Machine-learning estimates, not calculations

formula; functional; remark; result
Fm-3m K2SiF6(111) on R-3m Cs2O(0001); ML-estimated r²SCAN+rVV10; -; ideal work of separation (W_sep) 0.2 J m⁻²
Hf3Si2 (110)/ZnTe (110) interface; ML-estimated r²SCAN+rVV10; this method failed a lab check: work of separation; ideal work of separation (W_sep) 2.1 J m⁻²
P63/mmc Zn(0001) on P-1 CaGe2O5(010); ML-estimated r²SCAN+rVV10; this method failed a lab check: work of separation; ideal work of separation (W_sep) 0.5 J m⁻²
VRh3 (100)/InTe (111) interface; ML-estimated r²SCAN+rVV10; -; ideal work of separation (W_sep) 2.6 J m⁻²
Fm-3m DyH2(111) on P-3m1 Mg3Nb6O11(10-10); ML-estimated r²SCAN+rVV10; this method failed a lab check: work of separation; ideal work of separation (W_sep) 2.2 J m⁻²
Fd-3m YPt2(100) on Fm-3m ScB12(100); ML-estimated r²SCAN+rVV10; -; ideal work of separation (W_sep) 3.9 J m⁻²
Sn (100)/Bi2O2Se (112) interface; ML-estimated r²SCAN+rVV10; this method failed a lab check: work of separation; ideal work of separation (W_sep) 0.6 J m⁻²
LiTaO3 (11−20)–Ce (111) interface; ML-estimated r²SCAN+rVV10; this method failed a lab check: a work of adhesion's change between two substrates; separation work 2 J m⁻²
Ag (110)/Cs2GeF6 (110) interface; ML-estimated r²SCAN+rVV10; this method failed a lab check: work of separation; ideal work of separation (W_sep) 0.3 J m⁻²
TaC (100)/IrO2 (110) interface; ML-estimated r²SCAN+rVV10; -; ideal work of separation (W_sep) 2.9 J m⁻²
MoB2 (01-12)/NaCl (100) interface; ML-estimated r²SCAN+rVV10; this method failed a lab check: work of separation; ideal work of separation (W_sep) 0.7 J m⁻²
P-421c Pd4S(100) on P-62m Pd2Si(10-10); ML-estimated r²SCAN+rVV10; -; ideal work of separation (W_sep) 3.5 J m⁻²
BAs (111)B/HfSe2 (0001) interface; ML-estimated r²SCAN+rVV10; -; ideal work of separation (W_sep) 0.8 J m⁻²
YOF (0001)/Ho2O2Se (0001) interface; ML-estimated r²SCAN+rVV10; -; ideal work of separation (W_sep) 1.5 J m⁻²
Mo2B (101)/Nb3Te (111) interface; ML-estimated r²SCAN+rVV10; -; ideal work of separation (W_sep) 4.8 J m⁻²
Mo3Te4 (10-11)/KI (100) interface; ML-estimated r²SCAN+rVV10; this method failed a lab check: work of separation; ideal work of separation (W_sep) 0.4 J m⁻²
TaN (11-20) (P-62m)/NbIr3 (100) interface; ML-estimated r²SCAN+rVV10; -; ideal work of separation (W_sep) 3.8 J m⁻²
TaC (100)/MnPt (001) interface; ML-estimated r²SCAN+rVV10; -; ideal work of separation (W_sep) 2.9 J m⁻²
LaB6 (111)/MgBe2N2 (0001) interface; ML-estimated r²SCAN+rVV10; this method failed a lab check: work of separation; ideal work of separation (W_sep) 1.2 J m⁻²
cubic ZnS (111)A/cubic C (111) interface; ML-estimated r²SCAN+rVV10; -; ideal work of separation (W_sep) 2 J m⁻²
SrHCl (001)/RbLuSe2 (11-20) interface; ML-estimated r²SCAN+rVV10; -; ideal work of separation (W_sep) 0.3 J m⁻²
Si-terminated Ti3SiC2 (0001)–RuAl (110) interface; ML-estimated r²SCAN+rVV10; this method has passed no lab check, and failed one on pairs that react; separation work 4.5 J m⁻²
Pnma ZrPtGe(100) on P42/mmc PtS(110); ML-estimated r²SCAN+rVV10; this method failed a lab check: work of separation; ideal work of separation (W_sep) 3.9 J m⁻²
P-62m Pt2Ge(10-10) on Fd-3m LuRh2(110); ML-estimated r²SCAN+rVV10; -; ideal work of separation (W_sep) 4 J m⁻²
Cu2CdSnS4 (001)/BaWO4 (001) interface; ML-estimated r²SCAN+rVV10; -; ideal work of separation (W_sep) 0.5 J m⁻²
HfC (001)–Ir (111) interface; ML-estimated r²SCAN+rVV10; this method has passed no lab check, and failed one on pairs that react; separation work 3.7 J m⁻²
Lu (10-11)/Ti2GaC (0001) interface; ML-estimated r²SCAN+rVV10; -; ideal work of separation (W_sep) 3.2 J m⁻²
TaSi2 (10-10)/BaO (100) interface; ML-estimated r²SCAN+rVV10; this method failed a lab check: work of separation; ideal work of separation (W_sep) 1.9 J m⁻²
AlB2 (10-12)/Rb2ZnCl4 (010) interface; ML-estimated r²SCAN+rVV10; this method failed a lab check: work of separation; ideal work of separation (W_sep) 0.3 J m⁻²
Cd (10-10)/VB (111) interface; ML-estimated r²SCAN+rVV10; -; ideal work of separation (W_sep) 2.1 J m⁻²
Ta2Se (001)/HfMo2 (100) interface; ML-estimated r²SCAN+rVV10; -; ideal work of separation (W_sep) 1.9 J m⁻²
Ni2In3 (10-10)/LaSeF (10-12) interface; ML-estimated r²SCAN+rVV10; this method failed a lab check: work of separation; ideal work of separation (W_sep) 1.2 J m⁻²